# Values estimated by a neural network (not simulated directly)

Sc2Be2FeSi2O10 (P21/c) by ML-r2SCAN+U -> zero point energy 92 meV/atom
LaInAg (Pnma) by ML-r2SCAN -> elastic constant (C11) 92 GPa
NaTa3O8 (P-3m1) by ML-HSE06 -> density 7.1 g/cm³
Gd3Rh4Si2Se4N7 (P4bm) by ML-r2SCAN+rVV10 -> lead of parallel spins over the best other order -2 meV per magnetic atom
Ba2SiS3F2 (Pnma) by ML-r2SCAN -> mean longitudinal polar phonon 35 meV
Sr4Y6InS7 (I41/amd) by ML-r2SCAN -> interband ε2 (0.75 eV) 22
RuO2(110) on top of Cu2GeTe3(010), fit 3 by ML-r2SCAN+rVV10 -> shortest distance across 1.8 Å
La2GaCuO2Te2 (P-4m2) by ML-HSE06 -> estimated least direct gap with spin-orbit coupling 1.6 eV
TiTaHfMo (F-43m) by ML-r2SCAN -> mean sound speed 2.0 km/s
Sn3Au2 (I4/mmm) by ML-r2SCAN -> Poisson ratio 0.41
La6FePo2 (P-62m) by ML-r2SCAN+rVV10 -> elastic constant (C13) 31 GPa
Co3Ni4Pt4 (Immm) by ML-r2SCAN -> magnetisation 0.91 T